CsNb3O8 (P21/c), interstitial Cs
functional: an ML model of the study of a defect (r2SCAN, against HSE06's band edges, with one trapped carrier's self-interaction removed)
remark: further charges may be stable
defect's formation energy in mid-gap, under the growth that favours it: 0.0 eV

disodium selenide (Fm-3m), Mg interstitial
functional: an ML model of the study of a defect (r2SCAN+rVV10, against HSE06's band edges)
remark: further charges may be stable
defect's formation energy in mid-gap, under the growth that favours it: 0.1 eV